{"formula": "CsKSnF6", "sg": "P-31c", "xc": "ML-r2SCAN+SOC", "linear spin-splitting coefficient for holes [eV Å]": 0.000}
{"formula": "In2Rb3IO6", "sg": "C2/m", "xc": "ML-r2SCAN+SOC", "linear spin-splitting coefficient for holes [eV Å]": 0.000}